Machine-learning estimates, not calculations

| Formula | Method | Remark | Work of separation [J/m^2] |
|---|---|---|---|
| P4/mmm NbIr(101) on P6/mmm YCu5(0001) | ML-estimated r²SCAN+rVV10 | - | 4.04 |
| Ag3AsS3(11-20)/InP(100) interface | ML-estimated r²SCAN+rVV10 | - | 1.19 |
| NiB(010)/As2Te3(001) interface | ML-estimated r²SCAN+rVV10 | this method failed a lab check: work of separation | 0.83 |
| YGe(111)/NiTe2(0001) interface | ML-estimated r²SCAN+rVV10 | - | 1.1 |
| CoSi(110)/HfRu(110) interface | ML-estimated r²SCAN+rVV10 | - | 4.39 |
| Sr2SnS4(010)/BaMgF4(010) interface | ML-estimated r²SCAN+rVV10 | - | 0.6 |
| HfO2(011) [Pbca]/AlPO4(10-10) interface | ML-estimated r²SCAN+rVV10 | - | 1.61 |
| Rh(111)/CuAu(101) interface | ML-estimated r²SCAN+rVV10 | - | 3.46 |
| C2/m TaSb2(001) on Fd-3m LaNi2(111) | ML-estimated r²SCAN+rVV10 | - | 2.48 |
| body-centered cubic W(100)/TaRu(111) interface | ML-estimated r²SCAN+rVV10 | - | 5.79 |
| Sr3V2O8(0001)/Ge(100) interface | ML-estimated r²SCAN+rVV10 | - | 0.56 |
| TlBiS2(01-12)/Ge(110) interface | ML-estimated r²SCAN+rVV10 | - | 1.04 |
| MgCu2(100)/ferroelectric orthorhombic HfO2(110) interface | ML-estimated r²SCAN+rVV10 | this method failed a lab check: work of separation | 2.06 |
| Cu(100)/BiOCl(001) interface | ML-estimated r²SCAN+rVV10 | this method failed a lab check: work of separation | 0.5 |
| Co2Si(100)/Na2Te(110) interface | ML-estimated r²SCAN+rVV10 | this method failed a lab check: work of separation | 1.19 |
| LaOBr(001)/Ag2O(100) interface | ML-estimated r²SCAN+rVV10 | - | 0.66 |